# Values estimated by a neural network for known or invented materials (not calculations)

## InSn3Ru4Ba2 in Amm2
ML-r²SCAN results
interband ε2 (0.75 eV): 32.6

## CoNiCuGe in F-43m
ML-r²SCAN results
interband ε2 (0.75 eV): 28.4

## Ga6Fe20Pd9Pt5 in P31m
ML-r²SCAN results
interband ε2 (0.75 eV): 45.9

## Rh2SrSi in Cmcm
ML-r²SCAN results
interband ε2 (0.75 eV): 38.2

## Ga2CaC in P4_2/mbc
ML-r²SCAN results
interband ε2 (0.75 eV): 22.9

## ScCu2GaLa in F-43m
ML-r²SCAN results
interband ε2 (0.75 eV): 33.5

## GaPd4Mg2Si3 in P-4m2
ML-r²SCAN results
interband ε2 (0.75 eV): 52

## Ag4Pt in C2/m
ML-r²SCAN results
interband ε2 (0.75 eV): 26.8

## SnCa2P5 in Cmmm
ML-r²SCAN+rVV10 results
interband ε2 (0.75 eV): 16.7

## In5OsBa in P4/mmm
ML-r²SCAN results
interband ε2 (0.75 eV): 33.5

## ordered Ba0.75Sr0.25Mg2 in R3m
ML-r²SCAN results
interband ε2 (0.75 eV): 56

## Fe3Ga2ZnPr3 in R-3
ML-r²SCAN results
interband ε2 (0.75 eV): 47.2

## La4NTe2Se in P2/m
ML-r²SCAN+rVV10 results
interband ε2 (0.75 eV): 25.0

## Y5In3PtAu in Imm2
ML-r²SCAN results
interband ε2 (0.75 eV): 41.8

## Ir4Cu3Ga6ZnNbTi in Amm2
ML-r²SCAN results
interband ε2 (0.75 eV): 40.2

## SbTe2 in Pnma
ML-r²SCAN+rVV10 results
interband ε2 (0.75 eV): 17.7